A fitted model's guesses for materials that may not exist.

[ML-r2SCAN+rVV10] glassy 16.3Al2O3–29.1HfO2–27.9TiO2–26.7ZrO2 (mol%) (remark: a learned potential made the glass): density (d) = 5.72 g/cm^3
[ML-r2SCAN+rVV10] glassy Si0.8B0.2O0.911N0.66 (remark: a learned potential made the glass): density (d) = 2.49 g/cm^3
[ML-r2SCAN+rVV10] glassy Bi0.52Si0.48O0.387N0.902 (remark: a learned potential made the glass): density (d) = 6.15 g/cm^3
[ML-r2SCAN+rVV10] amorphous Hf67Ta19Co14 oxide (remark: a learned potential made the glass): density (d) = 8.84 g/cm^3
[ML-r2SCAN+rVV10] glassy 80.2PbO–19.8Al2O3 (mol%) (remark: a learned potential made the glass): density (d) = 7.01 g/cm^3
[ML-r2SCAN+rVV10] glassy 79CaO–21ZrO2 (mol%) (remark: a learned potential made the glass): density (d) = 3.47 g/cm^3
[ML-r2SCAN+rVV10] glassy Sb28Ge14Se58 (remark: a learned potential made the glass): density (d) = 4.94 g/cm^3
[ML-r2SCAN+rVV10] glassy 49.3Ga2O3–50.7ZnO (mol%) (remark: a learned potential made the glass): density (d) = 5.27 g/cm^3